Estimates, from a fitted model

# ML-estimated bandgap [eV]; ML-estimated Debye characteristic temperature [K]
CoIBr0.08N1.92O2 (Pnma): 2.45 184
CuHS2: 1.71 286
KAu3Se2: 1.77 107
Tb5.4Bi0.6MgSi2Se14: 1.78 230
Se0.97S0.03: 1.92 149
MnS4Te (P2_1/c): 1.74 235
Rb2Se2PbO8 (R-3m): 4.08 238
NaGeAs: 0.89 282
Lu2MnO4: 3.84 382
Ba0.98Ca0.02F2: 10.50 283
ZnHg2Se3: 0.55 173
Li3YTe2Se: 1.97 250
Nd3W(FS2)3: 1.82 293
Rb2LiGdBr6: 4.85 152
SiN: 3.77 672
ordered Al1.5In0.5S3: 3.31 312